Surrogate-model predictions

Calculations on diffusion of interstitial hafnium in InP (+1 charge state) with ML-estimated HSE06 yield a migration barrier of 1.55 eV.